Compound	Symmetry	Case	Theory	Remark	Result
LaTl electrode on amorphous Al2O3	-	-	ML-r2SCAN	a learned potential made the glass	unrelaxed work of separation 2.28 J m-2
Rh3CoSi4	P2_1/m	(001) facet	ML-r2SCAN	-	WF 4.54 eV